Neural-network predictions for real and hypothetical materials (not first-principles results):

With ML-r2SCAN, quasi-harmonic to first order, we obtain for monoclinic Co3O4 (tricobalt tetroxide) (space group C2/m, no. 12) a mean linear thermal expansion at 300 K by r2SCAN of 6 10⁻⁶/K.
With ML-r²SCAN, we obtain for orthorhombic ordered LaGe1.5Si0.5 (space group Pmm2, no. 25) a mean linear thermal expansion at 300 K of 15 ppm/K.
Calculations on rhombohedral Ti4Al6Si (space group R-3m, no. 166) with ML-r2SCAN, quasi-harmonic to first order yield a mean linear thermal expansion at 300 K by r2SCAN of 10 10⁻⁶/K.
Calculations on tetragonal Zr2CoRu (space group P4/mmm, no. 123) with ML-r2SCAN, quasi-harmonic to first order yield a mean linear thermal expansion at 300 K by r2SCAN of 7 10⁻⁶/K.
Calculations on tetragonal ScAlBe3 (space group P-4m2, no. 115) with ML-r2SCAN, quasi-harmonic to first order yield a mean linear thermal expansion at 300 K by r2SCAN of 11 10⁻⁶/K.
With ML-r2SCAN, quasi-harmonic to first order, we obtain for orthorhombic Rb2V2SeS3O18 (space group Pnma, no. 62) a mean linear thermal expansion at 300 K by r2SCAN of 21 10⁻⁶/K.
With ML-r²SCAN, we obtain for tetragonal IrGa3 (space group P4_2/mnm, no. 136) a mean linear thermal expansion at 300 K of 9 ppm/K.
With ML-r2SCAN+rVV10, we obtain for hexagonal ordered W0.25Mo0.75S2 (space group P-6m2, no. 187) a mean linear thermal expansion at 300 K of 7 ppm/K.